Calculated results with some random noise added

Task: estimate the approximate r²SCAN result for Ag_i migration in HfO2 [Pca21] (polar orthorhombic, q = 0, unpaired electrons: 1).
Answer: migration barrier (along [0 0 1]) 1.41 eV

Task: estimate the approximate r²SCAN result for He_i migration in WS2 [P63/mmc] (bulk 2H, q = 0).
Answer: migration barrier (within the (0 0 1) plane) 0.7 eV

Q: What does approximate r²SCAN give for vacancy-mediated Ga diffusion on the Rh sublattice in Rh?
A: The migration barrier (in all three dimensions) is 2.16 eV.

Task: estimate the approximate r²SCAN result for vacancy-mediated vanadium diffusion on the Ag sublattice in Ag.
Answer: migration barrier (in all three dimensions) 0.79 eV

Q: What does approximate HSE06 give for Sb_i migration in CaF2 [Fm-3m] (fluorite-type, q = -1) (remark: The lowest form's or the saddle's largest moves, in the smaller cell and then in HSE06, add up to over 0.8 Å, so HSE06's value is less sure)?
A: The migration barrier (in all three dimensions) is 0.61 eV.

Task: estimate the approximate r²SCAN result for He_i migration in TaC [Fm-3m] (rock-salt).
Answer: migration barrier (in all three dimensions) 0.5 eV

Q: What does approximate HSE06 give for Zn migration by the interstitial mechanism in BN [P63/mmc] (hexagonal, charge 0)?
A: The migration barrier (within the (0 0 1) plane) is 0.35 eV.

Q: What does approximate r²SCAN give for Be migration by the interstitial mechanism in C [Fd-3m] (diamond-cubic, charge +2)?
A: The migration barrier (in all three dimensions) is 1.53 eV.

Task: estimate the approximate r²SCAN result for Al migration by the vacancy mechanism in CoSi2 [Fm-3m] (fluorite-type, on Co's site, paired with a vacancy of Co).
Answer: migration barrier (in all three dimensions) 2.84 eV

Task: estimate the approximate r²SCAN result for As_i migration in Al2O3 [R-3c] (corundum, q = -1).
Answer: migration barrier (in all three dimensions) 1.26 eV

Q: What does approximate r²SCAN give for Sb_i migration in Y2O3 [Ia-3] (bixbyite, q = +5) (remark: r2SCAN's barrier changed by -0.42 eV from the smaller supercell to the larger, so it may not be converged in the cell's size; In r2SCAN a form with the displaced host atom further from the guest, or the host further rearranged, lies up to 0.3 eV below the lowest compact form)?
A: The migration barrier (in all three dimensions) is 1.87 eV.

Q: What does approximate r²SCAN give for C_i migration in SrTiO3 [I4/mcm] (tetragonal, q = +4)?
A: The migration barrier (in all three dimensions) is 2 eV.

Q: What does approximate r²SCAN give for Pd_i migration in SnO2 [P42/mnm] (rutile, q = +2)?
A: The migration barrier (along [0 0 1]) is 0.78 eV.

Q: What does approximate r²SCAN give for Mg migration by the vacancy mechanism in La2O3 [P-3m1] (hexagonal, on La's site, paired with a vacancy of La, charge -4) (remark: The guest and the vacancy have formal charges of one sign, so they may repel, and be kept together only by the definition)?
A: The migration barrier (within the (0 0 1) plane) is 0.95 eV.

Task: estimate the approximate r²SCAN result for Zr_i migration in SiC [P63mc] (4H, q = +4).
Answer: migration barrier (within the (0 0 1) plane) 1.49 eV

Task: estimate the approximate r²SCAN result for C migration by the interstitial mechanism in Sc2O3 [Ia-3] (bixbyite, charge +4).
Answer: migration barrier (in all three dimensions) 1.65 eV